Values estimated by a neural network for real and hypothetical materials (not simulated directly):

## Hg2BeTe3 (space group Imm2)
ML-DFT (r2SCAN) results
formation energy: -0.26 eV per atom

## Cs3Rb3Si3Te2Se4S3 (space group P21/c)
ML-r2SCAN+rVV10 results
formation energy: -1.16 eV per atom

## Sc10C5Sb4HF (space group P-3m1)
ML-DFT (r2SCAN) results
formation energy: -1.08 eV per atom

## Mg2VCu2Pd5Pt2 (space group P1)
ML-DFT (r2SCAN) results
formation energy: -0.43 eV per atom

## Ba6MgSn4IrAu4 (space group Pmm2)
ML-DFT (r2SCAN) results
formation energy: -0.72 eV per atom

## Ca3Se2RuO9 (space group R3m)
ML-DFT (r2SCAN) results
formation energy: -1.93 eV per atom

## Ti5Re4Hg3 (space group P4/mmm)
ML-r2SCAN+rVV10 results
formation energy: -0.32 eV per atom

## C18H32Cl2N12O4Zn (space group P-1)
ML-r2SCAN+rVV10 results
formation energy: -0.28 eV per atom

## Li2CuHgF8 (space group C2/m)
ML-DFT (r2SCAN) results
formation energy: -1.98 eV per atom

## Ca2MnAlS5 (space group Cmc21)
ML-DFT (r2SCAN) results
formation energy: -1.65 eV per atom

## Y2Ag3BiTeSe2O3 (space group R-3)
ML-DFT (r2SCAN) results
formation energy: -1.67 eV per atom

## WMnCo3Ge (space group Amm2)
ML-r2SCAN+rVV10 results
formation energy: -0.03 eV per atom

## GaRh4Pt7 (space group P-1)
ML-DFT (r2SCAN) results
formation energy: -0.14 eV per atom

## Ba12Sr4AlZn2Sn3 (space group I4mm)
ML-DFT (r2SCAN) results
formation energy: -0.34 eV per atom

## Ni9Al2As (space group P4/mmm)
ML-DFT (r2SCAN) results
formation energy: -0.35 eV per atom

## AlIr3N (space group Cmm2)
ML-DFT (r2SCAN) results
formation energy: -0.32 eV per atom